1. In0.625Ga0.375As0.8125P0.1875–In0.5Al0.0625Ga0.4375As heterointerface, strained to InP (001): ML-HSE06+SOC (remark: this method failed a lab check) band offset VBM(In0.625Ga0.375As0.8125P0.1875) − VBM(In0.5Al0.0625Ga0.4375As) -0.03 eV